Surrogate-model predictions

diamond, arsenic replacing a carbon atom paired with iodine on the carbon site
functional: surrogate HSE06
remark: shallow levels aren't counted
thermodynamic charge transition level (+2/+1) from the valence band: 2.14 eV

BN, interstitial Pt atoms [+2], zinc-blende
functional: ML-predicted r2SCAN
activation energy for migration: 2.42 eV